Estimates from a network trained on simulations for possibly hypothetical materials (not calculations).

[ML-r2SCAN+rVV10] Pnma PdSi(111) on R-3m SnSb2Te4(0001) (remark: this method failed a lab check): work of interfacial separation = 0.86 J m-2
[ML-r2SCAN+rVV10] cubic ZnFe₂O₄(110)/tetragonal SnO₂(100) (remark: this method failed a lab check): work of interfacial separation = 1.58 J m-2
[ML-r2SCAN+rVV10] monoclinic LiTa₃O₈(110)/cubic CdSe(110) (remark: this method failed a lab check): work of interfacial separation = 0.42 J m-2
[ML-r2SCAN+rVV10] R32 Ni3Se2(10-11) on Fd-3m ZnAl2S4(100) (remark: this method failed a lab check): work of interfacial separation = 0.67 J m-2
[ML-r2SCAN+rVV10] monoclinic MoO₂(10-1)/hexagonal ThNi₂(0001), coincidence cell 2 (remark: this method failed a lab check): work of interfacial separation = 2.81 J m-2
[ML-r2SCAN+rVV10] cubic PdCu₃(111)/cubic Cu₂O(111) (remark: this method failed a lab check): work of interfacial separation = 2.15 J m-2
[ML-r2SCAN+rVV10] TiO₂(101) (I4₁/amd)/monoclinic Bi₂O₃(010) (remark: this method failed a lab check): work of interfacial separation = 0.74 J m-2
[ML-r2SCAN+rVV10] cubic Nb(110)/tetragonal Sr₂Nb₅O₉(001), coincidence cell 2 (remark: this method failed a lab check): work of interfacial separation = 2.09 J m-2
[ML-r2SCAN+rVV10] W(110) (Im-3m)/tetragonal InGaAs₂(100) [zincblende (110)] (remark: this method failed a lab check): work of interfacial separation = 2.72 J m-2
[ML-r2SCAN+rVV10] P41212 SiO2(100) on Cmcm Ta3N5(001) (remark: this method failed a lab check): work of interfacial separation = 2.78 J m-2
[ML-r2SCAN+rVV10] tetragonal Ti₄O₅(100)/hexagonal GdInO₃(11-20) (remark: this method failed a lab check): work of interfacial separation = 2.72 J m-2
[ML-r2SCAN+rVV10] tetragonal ZrS(001)/cubic HfO₂(111) (remark: this method failed a lab check): work of interfacial separation = 0.75 J m-2